# Properties predicted by machine learning for possibly hypothetical materials (not calculations)

compound; space group; system; method; remark; charge-state transition level (0/1-) referenced to the VBM [eV]
tungsten disulfide (WS₂); P6₃/mmc; missing S atom; ML-DFT-HSE06; further charges may be stable; 1.21